{"compound": "monoclinic NaSrBO3 (sodium strontium orthoborate)", "space_group": "P2_1/c", "system": "chlorine substitutional on oxygen (Cl_O)", "method": "ML-HSE06", "remark": "further charges may be stable", "transition level above valence band (0/-1) [eV]": 4.58}